Estimates, from a fitted model

For each compound: ML-estimated band gap [eV]; ML-estimated linear expansion coefficient [ppm/K]; ML-estimated energy of formation [eV atom⁻¹]; ML-estimated compression modulus [GPa]
Sn2MnCaS6: 1.47, 11.8, -1.02, 43.5
Cd9As3CCl3O14: 3.51, 14.2, -1.41, 72
Li0.59K0.41AsSe2: 1.63, 27.4, -0.64, 19.2
W0.95Ge0.05O3: 2.91, 4.9, -2.17, 107
La0.75Lu0.25VO4: 3.37, 5.1, -3.16, 110
BiP2Ag0.75S6Au0.25: 1.60, 13.8, -0.30, 32.1
Ti2Gd6Se3O10: 1.00, 10.9, -3.31, 108
Sr3Al2N4: 2.95, 10.3, -1.22, 101
CrBi1.95B0.05I2O11: 2.47, 17.9, -0.94, 47.2
NaSm0.2Yb0.8O2: 4.24, 13.0, -3.05, 99
Ti2ZrSrO7: 3.46, 8.7, -3.47, 141
Sn4Se3S0.7Te0.3 (Pnma, No. 62): 0.83, 16.1, -0.44, 34.2
Ti2Ho2Se2O5: 1.15, 9.6, -3.10, 112
CuGa0.84In0.16Se2: 1.54, 9.4, -0.57, 65
Cu0.5225Ag1.5675Zn1.06Ge0.95Se4: 1.49, 7.4, -0.40, 55
Lu0.3Ho0.7VO4: 3.68, 4.7, -3.17, 138